Estimated by a model fitted to DFT

tetragonal SnO₂(100)/cubic BP(110) junction by ML-estimated r2SCAN+rVV10 → interfacial work of separation 3.9 J/m2
orthorhombic ScSi(111)/trigonal TiTe₂(0001) junction by ML-estimated r2SCAN+rVV10 → interfacial work of separation 0.8 J/m2
B2 TbZn(111)/CsCl-type YbPd(110) junction by ML-estimated r2SCAN+rVV10 → interfacial work of separation 2.2 J/m2
Pmmn CuTe(001) on P63/m Nb3Se4(10-10) by ML-estimated r2SCAN+rVV10 → interfacial work of separation 0.8 J/m2
bct In(101)/orthorhombic YSi(010) junction by ML-estimated r2SCAN+rVV10 → interfacial work of separation 1.6 J/m2
face-centered cubic Au(110)/rhombohedral NaHF₂(112̄0) junction by ML-estimated r2SCAN+rVV10 (remark: this method failed a lab check: work of separation) → interfacial work of separation 0.4 J/m2
hexagonal Zr(101̄1)/hexagonal SrAgP(101̄0) junction by ML-estimated r2SCAN+rVV10 (remark: this method failed a lab check: work of separation) → interfacial work of separation 2.1 J/m2
trigonal CaCd₂As₂(101̄1)/orthorhombic OsP₂(101) junction by ML-estimated r2SCAN+rVV10 → interfacial work of separation 1 J/m2
monoclinic PrCuS₂(001)/rhombohedral AgScO₂(112̄0) junction by ML-estimated r2SCAN+rVV10 → interfacial work of separation 0.8 J/m2
Pd(001) on SrSnO3(001) (orthorhombic perovskite structure) by ML-estimated r2SCAN+rVV10 (remark: this method failed a lab check: a work of adhesion's change between two substrates) → interfacial work of separation 1.8 J/m2
hexagonal YB₂(101̄1)/A15 W(100) junction by ML-estimated r2SCAN+rVV10 → interfacial work of separation 4.8 J/m2
orthorhombic ZrGeTe₄(010)/cubic GaP(100) junction by ML-estimated r2SCAN+rVV10 → interfacial work of separation 0.3 J/m2
face-centered cubic Au(110)/rhombohedral MoB₂(101̄4) junction by ML-estimated r2SCAN+rVV10 → interfacial work of separation 2.5 J/m2
Pbam Ru5Si3(010) on Fm-3m Na2S(111) by ML-estimated r2SCAN+rVV10 (remark: this method failed a lab check: work of separation) → interfacial work of separation 1 J/m2
Sn(100) on Sr-ended SrSnO3(010) (orthorhombic perovskite structure) by ML-estimated r2SCAN+rVV10 (remark: this method failed a lab check: a work of adhesion's change between two substrates) → interfacial work of separation 0.8 J/m2
wurtzite-stannite Cu₂MgSiS₄(010)/hexagonal MoSe₂(0001) junction by ML-estimated r2SCAN+rVV10 → interfacial work of separation 0.3 J/m2
cubic ZrMo₂(110)/rhombohedral BiAlO₃(112̄0) junction by ML-estimated r2SCAN+rVV10 (remark: this method failed a lab check: work of separation) → interfacial work of separation 4.1 J/m2
orthorhombic YGe(111)/orthorhombic ScAlN₂(010) [wurtzite (10-10)] junction by ML-estimated r2SCAN+rVV10 (remark: this method failed a lab check: work of separation) → interfacial work of separation 1.7 J/m2
P21/m TaS3(10-1) on I-42d CuGaSe2(101) by ML-estimated r2SCAN+rVV10 (remark: this method failed a lab check: work of separation) → interfacial work of separation 0.3 J/m2
Ca(001)–ThO₂(111) (fluorite structure) interface by ML-estimated r2SCAN+rVV10 (remark: this method failed a lab check: a work of adhesion's change between two substrates) → interfacial work of separation 0.9 J/m2
tetragonal TiSb₂(110)/cubic Mo₃Si(100) junction by ML-estimated r2SCAN+rVV10 → interfacial work of separation 3.1 J/m2
cubic K₂O(111)/cubic MgAl₂O₄(100) junction by ML-estimated r2SCAN+rVV10 → interfacial work of separation 1.1 J/m2
anosovite-type Ta₃N₅(001)/β-BaCu₄S₃(010) junction by ML-estimated r2SCAN+rVV10 → interfacial work of separation 1.2 J/m2
tetragonal Hf₂Si(001)/fluorite-type PtIn₂(110) junction by ML-estimated r2SCAN+rVV10 → interfacial work of separation 3.1 J/m2